Estimates, from a fitted model

For each compound: ML-estimated characteristic Debye temperature [K]; ML-estimated modulus of compression [GPa]; ML-estimated volume per atom [Å³]; ML-estimated highest phonon frequency [cm^-1]; ML-estimated shear modulus [GPa]
Y6RhBi2 = 206 60 27.6 172 28.4
Fe$_{3}$BiSe$_{6}$ = 201 36.1 22.0 283 19.6
NaH$_{9}$O$_{5}$ = 409 21.5 8.33 3634 12.0
CaCuSi = 365 67 20.0 324 40.6
gold dioxide = 257 77 12.76 727 37.2
ScPtIn = 237 124 19.18 231 39.5
BaAsPd = 216 66 25.9 200 26.1
SrNi$_{2}$Sb = 231 67 20.6 232 29.0